Estimated by a model fitted to DFT

When a TaAs(001)/HfO2(010) [Pbca] stack is calculated with ML-estimated r2SCAN+rVV10 (remark: this method failed a lab check: work of separation), the interfacial work of separation is 2.8 J/m². When a Zr5Te4(110)/NbSe2(0001) stack is calculated with ML-estimated r2SCAN+rVV10, the interfacial work of separation is 1 J/m². When F-43m LuNiSb(110) on I-42d CuGaSe2(101) is calculated with ML-estimated r2SCAN+rVV10, the interfacial work of separation is 1.4 J/m². When P-3m1 Co2AlSi2(11-20) on Pnma CaSnO3(001) is calculated with ML-estimated r2SCAN+rVV10 (remark: this method failed a lab check: work of separation), the interfacial work of separation is 1.9 J/m². We ran ML-estimated r2SCAN+rVV10 on a CaF2(110)/Y3TaO7(100) stack and found that its interfacial work of separation is 1.3 J/m². When a NdPt2(110)/CuAlS2(110) stack is calculated with ML-estimated r2SCAN+rVV10 (remark: this method failed a lab check: work of separation), the interfacial work of separation is 1.8 J/m². When Pm-3m YZn(100) on Pm-3m RuAl(111) is calculated with ML-estimated r2SCAN+rVV10, the interfacial work of separation is 4.5 J/m². When a NbIr3(111)/NbTe2(20-1) stack is calculated with ML-estimated r2SCAN+rVV10, the interfacial work of separation is 1.9 J/m². We ran ML-estimated r2SCAN+rVV10 on a Pt(111)/Nb3Te4(10-10) stack and found that its interfacial work of separation is 2.2 J/m². When a tetragonal GeO2(100)/NaMgF3(010) stack is calculated with ML-estimated r2SCAN+rVV10, the interfacial work of separation is 0.4 J/m². When a PtTe2(0001)/NiB(010) stack is calculated with ML-estimated r2SCAN+rVV10, the interfacial work of separation is 1.1 J/m². When a Pd3B(001)/Rh2O3(010) stack is calculated with ML-estimated r2SCAN+rVV10 (remark: this method failed a lab check: work of separation), the interfacial work of separation is 2.7 J/m². When an Y2BiO2(001)/PtGe2(110) stack is calculated with ML-estimated r2SCAN+rVV10, the interfacial work of separation is 2.3 J/m². When a RuAl(111)/MgI2(0001) stack is calculated with ML-estimated r2SCAN+rVV10 (remark: this method failed a lab check: work of separation), the interfacial work of separation is 0.8 J/m². We ran ML-estimated r2SCAN+rVV10 on Rh(001) on W-ended WC(0001) (tungsten carbide structure) (remark: this method has passed no lab check, and failed one on pairs that react) and found that its interfacial work of separation is 6 J/m². We ran ML-estimated r2SCAN+rVV10 on an Y4C5(010)/PtSn(10-11) stack and found that its interfacial work of separation is 3 J/m². We ran ML-estimated r2SCAN+rVV10 on a Cu3Al(100)/Ag(110) stack and found that its interfacial work of separation is 2.3 J/m². When TiAl(101) on CaO(110) (rock salt structure) is calculated with ML-estimated r2SCAN+rVV10 (remark: this method failed a lab check: a work of adhesion's change between two substrates), the interfacial work of separation is 2.3 J/m². We ran ML-estimated r2SCAN+rVV10 on a Pt3Te4(0001)/tetragonal PbTiO3(100) stack (remark: this method failed a lab check: work of separation) and found that its interfacial work of separation is 0.4 J/m². When the BaO-terminated BaSnO3(001)/TiN(001) interface is calculated with ML-estimated r2SCAN+rVV10 (remark: this method failed a lab check: a work of adhesion's change between two substrates), the interfacial work of separation is 0.9 J/m². When P213 PtAl(100) on Pm-3m ThTe(100) is calculated with ML-estimated r2SCAN+rVV10, the interfacial work of separation is 3.6 J/m². When a SrSe(100)/B4C(010) stack is calculated with ML-estimated r2SCAN+rVV10, the interfacial work of separation is 1.3 J/m². We ran ML-estimated r2SCAN+rVV10 on Fd-3m LiGa(110) on Fm-3m PbSe(110) (remark: this method failed a lab check: work of separation) and found that its interfacial work of separation is 1 J/m². When a Ni3Si(110)/Ag(100) stack is calculated with ML-estimated r2SCAN+rVV10, the interfacial work of separation is 2.8 J/m². We ran ML-estimated r2SCAN+rVV10 on the TiSi(210)/Ta(110) interface (remark: this method has passed no lab check, and failed one on pairs that react) and found that its interfacial work of separation is 4 J/m². We ran ML-estimated r2SCAN+rVV10 on the VSi-terminated V3Si(001)/V(110) interface (remark: this method has passed no lab check, and failed one on pairs that react) and found that its interfacial work of separation is 5.2 J/m². We ran ML-estimated r2SCAN+rVV10 on a Gd3NbO7(010)/Si3Ge(110) [diamond structure (100)] stack and found that its interfacial work of separation is 1.1 J/m². We ran ML-estimated r2SCAN+rVV10 on P-3m1 Ge2As2Te5(0001) on F-43m BeS(110) and found that its interfacial work of separation is 0.3 J/m². When a HgPo(110)/Cr3Si(110) stack is calculated with ML-estimated r2SCAN+rVV10, the interfacial work of separation is 3.3 J/m². When a Ni3Sn4(001)/In4Se3(010) stack is calculated with ML-estimated r2SCAN+rVV10 (remark: this method failed a lab check: work of separation), the interfacial work of separation is 0.7 J/m². When the SrHfO3(001)/Ba(110) interface is calculated with ML-estimated r2SCAN+rVV10 (remark: this method failed a lab check: a work of adhesion's change between two substrates), the interfacial work of separation is 0.9 J/m². We ran ML-estimated r2SCAN+rVV10 on a Pd(111)/TiSi2(001) [Fddd] stack and found that its interfacial work of separation is 4.9 J/m².